Estimates for ideal, clean interfaces

hexagonal Mo₂GaC(0001)/trigonal CaCd₂Sb₂(0001) by estimated r²SCAN+rVV10 (remark: this method failed a lab check: work of separation) => interface separation energy 2.62 J m-2
bcc Nb(100)/cubic Ni₃Ge(100) by estimated r²SCAN+rVV10 => interface separation energy 4.92 J m-2
orthorhombic W₂C(010)/tetragonal WSi₂(110) by estimated r²SCAN+rVV10 => interface separation energy 4.79 J m-2
P42/mnm Ti2N(110) on Pm-3n V3Sb(110) by estimated r²SCAN+rVV10 => interface separation energy 4.7 J m-2
tetragonal Nb₃Si₂(100)/trigonal AgScSe₂(101̄4) by estimated r²SCAN+rVV10 (remark: this method failed a lab check: work of separation) => interface separation energy 2.07 J m-2
cubic TiW(110) [bcc (110)]/monoclinic AlNbO₄(001) by estimated r²SCAN+rVV10 (remark: this method failed a lab check: work of separation) => interface separation energy 1.68 J m-2
tetragonal Sn(101)/δ-ZnCl₂(010) by estimated r²SCAN+rVV10 (remark: this method failed a lab check: work of separation) => interface separation energy 0.47 J m-2
delafossite PtCoO₂(011̄2)/tetragonal NbAs(101) by estimated r²SCAN+rVV10 => interface separation energy 2.66 J m-2
cubic CuI(110)/rhombohedral RbLuO₂(0001) by estimated r²SCAN+rVV10 => interface separation energy 0.4 J m-2
Cmc21 Bi2SiO5(100) on I4/mmm Sr2TiO4(001) by estimated r²SCAN+rVV10 => interface separation energy 1.45 J m-2
tetragonal TiGa₃(001)/orthorhombic TcP₃(100) by estimated r²SCAN+rVV10 (remark: this method failed a lab check: work of separation) => interface separation energy 2.54 J m-2
L10 MnPt(110)/tetragonal BaTiO₃(210) by estimated r²SCAN+rVV10 (remark: this method failed a lab check: work of separation) => interface separation energy 1.66 J m-2
cubic MgSe(100)/trigonal Sm₂O₂S(0001) by estimated r²SCAN+rVV10 => interface separation energy 0.77 J m-2
B20 PdGa(110)/cubic CsPbF₃(100) by estimated r²SCAN+rVV10 (remark: this method failed a lab check: work of separation) => interface separation energy 0.64 J m-2
fcc Cu(100)/NaTl-type LiGa(111) by estimated r²SCAN+rVV10 => interface separation energy 1.71 J m-2
cubic ScAl₃(111)/trigonal Sc₂C(0001) by estimated r²SCAN+rVV10 => interface separation energy 2.66 J m-2
hexagonal LaGa₂(0001)/tetragonal Nb₅Te₄(110) by estimated r²SCAN+rVV10 => interface separation energy 1.51 J m-2
cubic NaF(100)/tetragonal AgGaS₂(101) by estimated r²SCAN+rVV10 => interface separation energy 0.27 J m-2
Td-WTe₂(001)/cubic LaPt₂(111) by estimated r²SCAN+rVV10 => interface separation energy 1.47 J m-2
B-type pentoxide-type Nb₂O₅(111) covered by Ir(111) by estimated r²SCAN+rVV10 (remark: this method failed a lab check: a work of adhesion's change between two substrates) => work of interfacial separation per unit area 1.36 J m-2
cubic BAs(110)/Ruddlesden-Popper Ba₂ZrS₄(101) by estimated r²SCAN+rVV10 => interface separation energy 0.66 J m-2
TiSi₂(021) (Cmcm)/tetragonal CuAlSe₂(101) by estimated r²SCAN+rVV10 (remark: this method failed a lab check: work of separation) => interface separation energy 0.97 J m-2
P63/mmc MoTe2(0001) on Pnma SrV2O6(100) by estimated r²SCAN+rVV10 => interface separation energy 0.24 J m-2
β′-TaRu(110)/hexagonal Nb₃Se₄(112̄0) by estimated r²SCAN+rVV10 => interface separation energy 2.19 J m-2